Machine-learning estimates, not calculations

crystal; theory; remark; W_sep [J m-2]
K2PtCl6(100) [Fm-3m]/PtS(101) [P4_2/mmc]; estimated r²SCAN+rVV10; -; 0.48
Pt2Si(100) [I4/mmm]/Ba2PdF6(100) [Cmce]; estimated r²SCAN+rVV10; this method failed a lab check: work of separation; 0.74
Ti(0001) on Na2O(110) (antifluorite structure); estimated r²SCAN+rVV10; this method failed a lab check: a work of adhesion's change between two substrates; 2.03
Na(110)–Ga-terminated Ti2GaC(0001) interface; estimated r²SCAN+rVV10; this method has passed no lab check, and failed one on pairs that react; 1.26